Estimated by a model fitted to DFT

According to ML-r2SCAN+rVV10, R-3m RbLaS2(0001) on C2/m Ga4GeO8(001) has a work of separation of 0.4 J/m².